Estimates for ideal, clean interfaces

ML-r2SCAN+rVV10 run on trigonal BaMg2As2(0001)/rhombohedral Sr3P2O8(0001) finished: work of separation = 0.65 J/m²
ML-r2SCAN+rVV10 run on Fd-3m ZnFe2O4(100) on Pm-3m BaSnO3(100) finished: work of separation = 1.96 J/m²
ML-r2SCAN+rVV10 run on orthorhombic MgSiN2(100)/monoclinic GaTe(20-1) finished: work of separation = 0.4 J/m²
ML-r2SCAN+rVV10 run on cubic Mg2Sn(110)/tetragonal AgAlTe2(101) finished: work of separation = 0.8 J/m²
ML-r2SCAN+rVV10 run on orthorhombic TaNi3(010)/cubic MgPd(100) finished: work of separation = 3.81 J/m²
ML-r2SCAN+rVV10 run on Pnma PtGe(001) on P-6m2 WN(10-10) finished: work of separation = 1.24 J/m²
ML-r2SCAN+rVV10 run on Fm-3m NaBr(100) on P212121 KAs(001) finished: work of separation = 0.28 J/m²
ML-r2SCAN+rVV10 run on hexagonal Hf(0001)/cubic Ir3Ge7(100) finished: work of separation = 3.71 J/m²
ML-r2SCAN+rVV10 run on cubic SrPo(100)/tetragonal ZnGa2Se4(100) finished: work of separation = 0.22 J/m²
ML-r2SCAN+rVV10 run on tetragonal NbTe4(110)/hexagonal YbSi2(10-11) finished: work of separation = 0.68 J/m²
ML-r2SCAN+rVV10 run on cubic SrCl2(111)/trigonal SnS2(0001) finished: work of separation = 0.17 J/m²
ML-r2SCAN+rVV10 run on Fm-3m LaH2(111) on P42/mnm RuO2(110) finished: work of separation = 4.16 J/m²
ML-r2SCAN+rVV10 run on tetragonal RuO2(101)/cubic HgF2(111) (remark: this method failed a lab check: work of separation) finished: work of separation = 1.51 J/m²
ML-r2SCAN+rVV10 run on Im-3m Mo(100) on Pnnm RuAs2(001) (remark: this method failed a lab check: work of separation) finished: work of separation = 3.78 J/m²
ML-r2SCAN+rVV10 run on orthorhombic V6Si5(010)/tetragonal NbRu(101) finished: work of separation = 4.69 J/m²
ML-r2SCAN+rVV10 run on tetragonal NaMgAs(101)/hexagonal SrP(10-10) finished: work of separation = 0.89 J/m²